Neither calculated nor measured, every value below is a machine-learned model's estimate of what the named method would find. Some random noise has been added.

For the W_{Ge}–Mo_{Ge} complex in Ge, ML-HSE06 gives the E_bind (energy cost of separating the pair) for neutral pair from neutral constituents as 1.9 eV.
ML-HSE06 binding energy (positive if they attract) (between neutral defects) for a Bi–Al defect pair (Bi$_\text{Ge}$–Al$_\text{i}$) in zincblende SiGe (alloy with ordered site occupancy): 0.3 eV.
The short answer is that the ML-HSE06 neutral-interstitial binding energy for an extra S atom between lattice sites held at a vacant site bordered by one B in substitutional positions in diamond cubic elemental silicon (No. 227) is about 5.22 eV.
We report the ML-HSE06 interstitial detachment energy (cost of moving the added interstitial far from the cluster, all species neutral) for a vacancy with three S on neighbouring lattice sites in diamond cubic Si after capturing an interstitial N atom as 1.69 eV.
In ML-HSE06, the binding energy (positive if they attract) (between neutral defects) associated with a pair made of substitutional Ca and substitutional Mn (CaSi–MnSi) in elemental silicon-I is 2.26 eV.
In the case of aluminum at a substitutional site neighboring zirconium at a substitutional site in diamond cubic Si, the E_b (neutral defects, energy cost of separating the pair) from ML-HSE06 is 0.49 eV.
ML-HSE06 total vacancy-dopant binding energy for the In3SV cluster in diamond cubic Si (Fd-3m) (remark: all defects neutral): 7.87 eV.
If you need the total vacancy-dopant binding energy for a complex of one vacancy and two Sn and two Te on adjoining lattice sites in diamond-cubic Ge (Fd-3m) (remark: all defects neutral), ML-HSE06 gives 5.54 eV.
The ML-HSE06 number for the pair binding energy (> 0 is attractive) for neutral defects of the O(Ge)-Hfᵢ complex in diamond-cubic Ge is about 3.24 eV.
The ML-HSE06 value of the binding energy (positive if they attract) (between neutral defects) for the Cr–W complex (Crᵢ–Wᵢ) in germanium is about 1.5 eV.
For reference, the ML-HSE06 capture energy (drop in energy on adding one neutral interstitial to the neutral cluster) for the defect in diamond-cubic Ge (No. 227) made by adding an extra Cu atom between lattice sites to the dopant-decorated vacancy As4V is 2.6 eV.
Question: For the Co interstitial bound to a single Bi2V defect in α-Ge, what is the neutral-interstitial binding energy in ML-HSE06? Answer: 2.2 eV.
For a substitutional Ti atom neighboring a substitutional Re atom in diamond-cubic Ge, the Eb for neutral pair from neutral constituents (energy released on pairing) expected from ML-HSE06 is 0.8 eV.
